Learned estimates of DFT results for materials that may not exist (not simulated directly):

Calculations on Sr2Cu2HfSe5 (C2/m) with ML-DD-r2SCANH with spin-orbit coupling yield an estimated energy band gap of 0.9 eV.
Calculations on K2Li8Se3S2 (I4/mmm) with ML-HSE yield an estimated energy band gap of 3.7 eV.
With an ML model of an optimally tuned hybrid with spin-orbit coupling, we obtain for tetragonal Na2MgSiTe4 (#82) an estimated energy band gap of 3.2 eV.
With ML-HSE, we obtain for orthorhombic InH14C6N3O11 (#20) an estimated energy band gap of 5.9 eV.
With ML-G0W0 with spin-orbit coupling, we obtain for KCdSb (Pnma) an estimated energy band gap of 0.6 eV.
Calculations on trigonal TmLu3Al6Zn2 (#156) with ML-HSE (remark: 4f levels left out) yield an estimated energy band gap of 0.0 eV.
With ML-HSE, we obtain for Sr3PuTi4O12 (Pm) an estimated energy band gap of 0.1 eV.
With ML-HSE, we obtain for monoclinic H14SiC4N2F6 (#5) an estimated energy band gap of 8.8 eV.
With ML-HSE, we obtain for monoclinic Na10Al9Ni7Mo3O36 (#5) an estimated energy band gap of 1.7 eV.
Calculations on orthorhombic RbSnP3O10 (#19) with ML-HSE yield an estimated energy band gap of 6.0 eV.
With ML-HSE, we obtain for CaZr2CuSi4O14 (C2/m) an estimated energy band gap of 4.4 eV.
Calculations on rhombohedral CaAl4As4Se (#160) with ML-DD-RSH-CAM with spin-orbit coupling yield an estimated energy band gap of 2.1 eV.
Calculations on CsK2Pt3Sb2 (R-3m) with ML-HSE yield an estimated energy band gap of 0.0 eV.
Calculations on orthorhombic Hg2AsI (#51) with ML-HSE yield an estimated energy band gap of 1.1 eV.
With ML-HSE, we obtain for tetragonal Rb2SrU2O7 (#139) an estimated energy band gap of 3.8 eV.
Calculations on triclinic FrPtF6 (#2) with ML-HSE yield an estimated energy band gap of 1.7 eV.
With ML-HSE, we obtain for triclinic Ba3Ti3V3Ga2As6O28 (#2) an estimated energy band gap of 2.1 eV.
With ML-GW (G₀W₀@r2SCAN), we obtain for monoclinic Sc4As2O11 (#11) an estimated energy band gap of 6.1 eV.
With ML-DD-r2SCANH with spin-orbit coupling, we obtain for cubic TiPd6O8 (#216) an estimated energy band gap of 1.2 eV.
Calculations on tetragonal MgSi4O9 (#113) with ML-DD-RSH-CAM with spin-orbit coupling yield an estimated energy band gap of 9.6 eV.
With ML-HSE, we obtain for tetragonal Gd2ZrO5 (#107) an estimated energy band gap of 4.8 eV.
With ML-HSE, we obtain for orthorhombic Ce3MoN6 (#36) an estimated energy band gap of 2.4 eV.
With ML-HSE06+D3, we obtain for hexagonal NbSeCl (#186) an estimated energy band gap of 1.2 eV.
Calculations on tetragonal MnTa5S (#123) with ML-HSE yield an estimated energy band gap of 0.0 eV.